Machine-learning estimates for real and hypothetical materials (not first-principles results)

When amorphous Si56Mg33Ta11 oxide is calculated with ML-DFT-r2SCAN (remark: a learned potential made the glass), the estimated bandgap with tail states is 4.11 eV.
When ML α-In$_2$Se$_3$ (octahedral In down) in contact with Ti(10$\bar{1}$0) is calculated with ML-r2SCAN+rVV10, the unrelaxed W$_{sep}$ is 6.47 J/m^2.
We ran ML-HSE06 + SOC on the Zn$_{0.125}$Cd$_{0.5}$Mg$_{0.375}$S$_{0.4375}$Se$_{0.5625}$/Zn$_{0.625}$Mg$_{0.375}$Te heterojunction, strained to ZnTe (001) (remark: this method failed a lab check) and found that its valence band discontinuity ΔE$_v$ (positive if higher in Zn$_{0.125}$Cd$_{0.5}$Mg$_{0.375}$S$_{0.4375}$Se$_{0.5625}$) is -1.01 eV.
We ran ML-r2SCAN+rVV10 on the (211) triclinic NbI$_5$ surface (P$\bar{1}$, No. 2) and found that its surface energy is 0.17 J/m^2.
When orthorhombic ErCd$_2$O$_2$(BO$_3$) (Pbam, No. 55) is calculated with ML-DFT-r2SCAN, the bulk modulus B$_0$ is 144 GPa.
We ran ML-r2SCAN+rVV10 on Re(0001)/rutile-structured IrO$_2$(101) (remark: this method failed a lab check) and found that its interfacial cleavage energy is 3.73 J/m^2.
We ran ML-DFT-r2SCAN on glassy zirconium titanium lanthanum oxide (Ti/(Zr+Ti+La) = 0.13, La/(Zr+Ti+La) = 0.05) (remark: a learned potential made the glass) and found that its static relative permittivity ε$_r$ is 24.5.
When a bismuth-for-indium substitution (BiIn) in monoclinic InSb$_2$S$_4$Cl (C2/m, No. 12) is calculated with ML-DFT-HSE06 (remark: further charges may be stable), the transition level ε(-1/0) measured from the VBM is 1.99 eV.
We ran ML-DFT-r2SCAN on the (110) tetragonal Ba$_7$La$_2$CeO$_{12}$ surface (I$\bar{4}$, No. 82) and found that its surface energy is 0.65 J/m^2.
We ran ML-HSE06 + SOC on In0.125Ga0.875Sb/In0.8125Ga0.1875P on Cd0.4375Mg0.5625Te(001) (remark: this method failed a lab check) and found that its valence band discontinuity ΔE$_v$ (positive if higher in In$_{0.125}$Ga$_{0.875}$Sb) is 0.59 eV.
We ran ML-r2SCAN+rVV10 with HSE06 band edges on a tungsten antisite on the palladium site (WPd) in hexagonal WPdS$_4$ (P$\bar{6}$m2, No. 187) (under the most favorable growth conditions for the defect) (remark: further charges may be stable) and found that its defect formation energy at mid-gap is 2.74 eV.
We ran ML-DFT-HSE06 on an antimony-for-selenium substitution (SbSe) in triclinic CsSnSe$_3$ (P$\bar{1}$, No. 2) (remark: further charges may be stable) and found that its transition level ε(0/+1) measured from the VBM is 1.12 eV.